compound, space group, theory, electron effective mass [mₑ]
rhombohedral ordered Sr0.75Ca2.25N2, R-3, ML-DFT (r2SCAN), 0.32
monoclinic NaAsTe2, C2, ML-DFT (r2SCAN), 0.32
triclinic C7H9CoNO7, P-1, ML-r²SCAN+U, 6.2
cubic Cr2LaAlO6, F-43m, ML-DFT (r2SCAN), 1.23